Surrogate-model predictions

At the ML-predicted r2SCAN+rVV10 level, CaAg (010) grown on MgAu (110) shows a work of separation of 1.53 J/m².
At the ML-predicted r2SCAN+rVV10 level, Zr2Se (100) grown on Ba2ZnBi2 (011) (remark: this method failed a lab check: work of separation) shows a work of separation of 1.08 J/m².
At the ML-predicted r2SCAN+rVV10 level, TiTe2 (0001) grown on RbNdS2 (0001) (remark: this method failed a lab check: work of separation) shows a work of separation of 0.28 J/m².
At the ML-predicted r2SCAN+rVV10 level, Na(110) on NiSi2(110) (fluorite structure) (remark: this method has passed no lab check, and failed one on pairs that react) shows a work of separation of 1.37 J/m².
At the ML-predicted r2SCAN+rVV10 level, Pd (001) on Pb-terminated PbTiO3 (100) (remark: this method failed a lab check: a work of adhesion's change between two substrates) shows a work of separation of 1.18 J/m².
At the ML-predicted r2SCAN+rVV10 level, P63/mmc Tc(10-11) on Im-3m Nb(110) shows a work of separation of 5.4 J/m².
At the ML-predicted r2SCAN+rVV10 level, cubic La2O3 (110) grown on Cu3NbSe4 (110) shows a work of separation of 1.02 J/m².
At the ML-predicted r2SCAN+rVV10 level, Mg2Si (111) grown on rhombohedral Ga2O3 (0001) shows a work of separation of 1.84 J/m².
At the ML-predicted r2SCAN+rVV10 level, NbSi2 (10-10) grown on SrHg (100) shows a work of separation of 2.35 J/m².
At the ML-predicted r2SCAN+rVV10 level, Fe3O4 (111) grown on RuAl (100) shows a work of separation of 4.09 J/m².
At the ML-predicted r2SCAN+rVV10 level, RbTmS2 (10-14) grown on Ge2ON2 (110) shows a work of separation of 1.09 J/m².
At the ML-predicted r2SCAN+rVV10 level, Mn2Au (001) grown on Zr2Si (001) shows a work of separation of 3.44 J/m².